Rough figures, taken from calculations and perturbed at random

According to approximate HSE06, the first-neighbour pair formed by C at a site normally held by Al and interstitial O in alpha-Al2O3 has an energy gain upon C_Al(-1) + O_i(-2) → C_Al–O_i(-3) of 2.07 eV.
At the approximate HSE06 level, the C_Si-Pt_Si complex in diamond cubic Si in Fd-3m shows a binding energy (positive if they attract) (C_Si(0) + Pt_Si(0) → C_Si–Pt_Si(0)) of 0.93 eV.
According to approximate HSE06, the first-neighbour pair formed by a single Ga interstitial and B substituting for Ga in wurtzite GaN (remark: B_Ga–Ga_i(+3) has rearranged away from the named sites) has a binding energy (positive if they attract) (Fermi level at mid-gap) of 3.39 eV.
At the approximate HSE06 level, Ta occupying one Hf site in the first coordination shell of the C-on-O substitution in HfO2 in Pca21 shows a binding energy (positive if they attract) (between neutral defects) of 2.52 eV.